# ML estimates for possibly hypothetical materials (not calculations)

According to ML-hybrid DFT (HSE06), AgHfVO5 (C2/c) has a normal-incidence reflectance below the band gap of 0.113.
According to ML-hybrid DFT (HSE06), Hf2H12S5F18 (C2) has a normal-incidence reflectance below the band gap of 0.0396.
According to ML-r2SCAN and HSE06, Ca3Zn4HgP8O28 (P21212) has a normal-incidence reflectance below the band gap of 0.0662.
At the ML-hybrid DFT (HSE06) level, LaSc2TaGaSbO10 (P4_2nm, no. 102) shows a normal-incidence reflectance below the band gap of 0.127.
At the ML-DFT (r2SCAN) level, Al8SbP7 (F-43m) shows a normal-incidence reflectance below the band gap of 0.225.
According to ML-hybrid DFT (HSE06), KVO(NbO4) (P2_12_12_1, no. 19) has a normal-incidence reflectance below the band gap of 0.103.
According to ML-hybrid DFT (HSE06), Rb2NaTlF6 (Fm-3m) has a normal-incidence reflectance below the band gap of 0.0351.
At the ML-r2SCAN and r2SCAN+rVV10 level, In2Te2Se (I4_1md, no. 109) shows a normal-incidence reflectance below the band gap of 0.177.